Estimated by a model fitted to DFT

formula & system & method & result \\
\hline
4H-SiC & F_i-N_i complex & ML-HSE06 & binding energy for E_F pinned at the conduction band's bottom 0.45 eV \\
alpha-Al2O3 & complex of indium on the aluminum site and a tin atom occupying an aluminum site & estimated HSE06 & binding energy (positive if they attract) (between neutral defects) 0.08 eV \\
ferroelectric orthorhombic HfO2 & Se at a site normally held by O adjacent to one F atom in place of a host O atom & estimated HSE06 & binding energy associated with F_O(-1) + Se_O(0) → F_O–Se_O(-1) 0.66 eV \\